# Output of a DFT surrogate for materials that may not exist

1. trigonal PbCa2Cl6 [P-31m, #162]: ML-HSE06 estimated band gap 5.29 eV
2. double perovskite Sr2LuSbO6 [P2_1/c, #14]: ML-HSE06 estimated band gap 5.61 eV
3. hexagonal Ba4Nb2O9 [P-62m, #189]: ML-HSE06 estimated band gap 4.88 eV
4. triclinic Mg3Zn2CrInS8 [P-1, #2]: ML-HSE06 estimated band gap 2.39 eV